Surrogate-model predictions

When an interstitial copper atom adjacent to an interstitial nitrogen atom (Cu_i–N_i) in α-aluminum oxide is calculated with ML-predicted hybrid DFT (HSE06) (remark: shallow levels aren't counted), the (2+/3+) charge transition level below the CBM is 6.43 eV. When Lu on Mo's site next to interstitial vanadium (V, which isn't a vacancy) in 2H-MoS2 (P63/mmc) is calculated with ML-estimated hybrid DFT (HSE06) (remark: shallow levels aren't counted), the donor ionization energy (0/+) is 0.27 eV. When vacancy-mediated strontium diffusion on the silicon sublattice in 3C-silicon carbide (F-43m, cubic) (charge state -4) is calculated with surrogate hybrid DFT (HSE06), the migration barrier is 4.22 eV. When Ag on Ga's site next to Sc on Ga's site in wurtzite GaN (P63mc) is calculated with ML-estimated hybrid DFT (HSE06) (remark: shallow levels aren't counted), the (0/+) charge transition level above the VBM is 0.13 eV.